Estimates, from a fitted model

# ML-estimated highest phonon frequency [THz]
B2H8MoO4 is 93
NdSnO3 is 19
Ba2AgGe3 is 6.7
O0.86Fe0.2Co0.8Sb is 15
Cd0.08Ba0.92Se is 4.4
AgAlAsHO5 (P-1) is 55
P0.8In0.2 is 14
Ti3In (Pm-3n) is 8.4